# Values estimated by a neural network for possibly hypothetical materials

formula & space group & theory & sunlight absorbed by an opaque piece [%] \\
\hline
Mn$_2$CoSi$_2$Mo$_2$Ir & #47 & ML-r2SCAN & 43.1 \\
Au$_5$Sb$_3$ & #65 & ML-r2SCAN & 20.1 \\
AlGa$_4$Sn & #191 & ML-r2SCAN & 11.6 \\
Ni4RhZn5 & P4/mmm & ML-r2SCAN & 37.6 \\
Mn$_2$InBi$_2$ & #194 & ML-r2SCAN+rVV10 & 37.7 \\
SrRu$_{11}$Al & #12 & ML-r2SCAN & 30.6 \\
Mg$_2$Ge$_3$Ir$_2$Pd$_{12}$Au$_2$ & #123 & ML-r2SCAN & 35.5 \\
Sc$_3$SiSb & #65 & ML-r2SCAN+rVV10 & 52.7 \\
Ir$_6$ZnAl$_5$ & #71 & ML-r2SCAN & 47.7 \\
Ca$_4$Pt$_2$In$_3$ & #12 & ML-r2SCAN & 38.2 \\
Hf$_5$B$_2$ & #15 & ML-r2SCAN & 45.5 \\
La4Al & I4/m & ML-r2SCAN & 29.5 \\
LaPt$_2$Zn$_3$ & #191 & ML-r2SCAN & 32.7 \\
Ca$_3$Mg$_3$InP$_2$ & #189 & ML-r2SCAN & 55.5 \\
La$_2$NiPt$_3$As$_4$ & #38 & ML-r2SCAN & 47.2 \\
PtGa$_4$Ge & #123 & ML-r2SCAN & 30.7 \\
La6Hf2Sc3C2O5 & C2/m & ML-r2SCAN & 48.7 \\
YAu$_4$Al & #216 & ML-r2SCAN & 36.4 \\
Ta$_4$Ti$_3$Ni$_6$ & #166 & ML-r2SCAN & 37.9 \\
CaCuAl$_6$ & #123 & ML-r2SCAN+rVV10 & 38.9 \\
Au2RhAg3 & Fmmm & ML-r2SCAN & 33.7 \\
Ba$_5$Cd$_3$As$_{11}$ & #43 & ML-r2SCAN+rVV10 & 66.4 \\
Ca$_2$Au$_8$Sn & #12 & ML-r2SCAN & 29.3 \\
TiPtGa & P-3m1 & ML-r2SCAN & 44.1 \\